## magnesium cadmium phosphide (MgCd2P2) in P-3m1
ML-r2SCAN+rVV10 and HSE06 results
εs: 32

## ZnCd3Te4 in I-42m, Te on Zn's site, in the growth that favours it most
ML-r2SCAN+rVV10 with HSE06 band edges results
remark: further charges may be stable
formation energy with the Fermi level at midgap: 1.5 eV

## Pb(111)/rhombohedral trifluoride-structured AlF3(10−10)
ML-r2SCAN+rVV10 with HSE06 band edges results
Schottky barrier height for electrons: 1.6 eV

## tin selenide (Sn2Se3) in Pnma, neutral Se vacancy, Se-rich chemical potentials
ML-r2SCAN+rVV10 results
formation energy: 1.5 eV

## ordered Sn0.75Ge0.25S in Pm
ML-r2SCAN+rVV10 results
electron effective mass m*: 0.3 m0

## Mo3Ge2N2 in P-3m1, (0001) surface
an ML model of the study of adsorption in HSE06 (starting from r2SCAN's structures) results
NH3 adsorption energy (HSE06): -0.7 eV

## Al (111) surface in Fm-3m
ML-DFT (r2SCAN) results
F adsorption energy (r2SCAN): -1.6 eV

## Mo(110)/Al-terminated γ-LiAlO2-structured LiAlO2(101)
ML-r2SCAN+rVV10 with HSE06 band edges results
Schottky barrier height for electrons: 2.8 eV

## AgCuCdSiS4 in I-4, F on S's site
ML-hybrid DFT (HSE06) results
remark: further charges may be stable
transition level ε(0/+1) measured from the VBM: 1.9 eV

## Y2Mg3Hg6Ge2Te15 in P3, (0001) surface
ML-r2SCAN+rVV10 results
ionisation energy: 5.5 eV

## O2 S2 Sc1 V1 in P31
ML-r2SCAN+U and HSE06 results
ε_inf: 6.6

## tantalum chromium germanide (TaCrGe) in Pnma, neutral Ta vacancy, Ta-rich chemical potentials
ML-DFT (r2SCAN) results
formation energy: 2.0 eV

## FPd2Mn2 in Pm-3m, neutral F vacancy, F-rich
ML-r2SCAN+rVV10 results
formation energy: 3.5 eV

## single-layer HfSe2 on a NiSi2(111) electrode
ML-r2SCAN+rVV10 with HSE06 band edges results
remark: this method failed a lab check
Schottky barrier height for electrons: 0.3 eV

## amorphous HfO2 with a NbSc metal gate
ML-DFT (r2SCAN) results
remark: a learned potential made the glass; this method failed a lab check
Φm,eff: 3.4 eV

## Ba4IrGa3 intermetallic in Pmm2
ML-DFT (r2SCAN) results
intraband plasma frequency: 2.3 eV

## LaP7O19 in P1
ML-hybrid DFT (HSE06) results
estimated Eg: 7.4 eV

## LiGaW2O8 in P2/c
ML-DFT (r2SCAN) results
εs: 17

## bilayer Na2Th(OH)6
ML-r2SCAN+rVV10 results
remark: this method failed a lab check
W_sep: 0.49 J m-2

## LaAg3(CP)6·3H2O in P63/mcm
ML-r2SCAN+rVV10 results
electron effective mass m*: 0.6 m0

## potassium rubidium copper fluoride (K2RbCu2F8) in Cm
ML-DFT (r2SCAN) results
elastic shear modulus: 20 GPa

## ytterbium titanium telluride (YbTi2Te6) in Ibam
ML-hybrid DFT (HSE06) results
estimated Eg: 0.0 eV

## ordered K0.8Na1.2SiH6 in P2/m
ML-DFT (r2SCAN) results
hole effective mass: 2.4 m0

## single-layer PdS2 on a PtTe electrode
ML-r2SCAN+rVV10 with HSE06 band edges results
remark: this method failed a lab check
Schottky barrier height for electrons: 0.8 eV